1. Zr3In on ZnO(0001): ML-r²SCAN interface energy per unit area -5.74 J/m2
2. boron arsenide (001) contacted by copper dialuminide: ML-r²SCAN interface energy per unit area 0.99 J/m2
3. c-BN(110) contacted by NbPt2: ML-r²SCAN interface energy per unit area 3.95 J/m2
4. α-FeSi2 on AlSb(110): ML-r²SCAN interface energy per unit area 1.63 J/m2
5. SiGe(110) contacted by HfGe: ML-r²SCAN interface energy per unit area 1.14 J/m2
6. indium phosphide (110) contacted by ScNiSi: ML-r²SCAN interface energy per unit area 0.23 J/m2
7. O-terminated diamond(111) contacted by Cu3Se2: ML-r²SCAN interface energy per unit area -1.80 J/m2
8. gallium nitride (0001) contacted by LaPt5: ML-r²SCAN interface energy per unit area 0.97 J/m2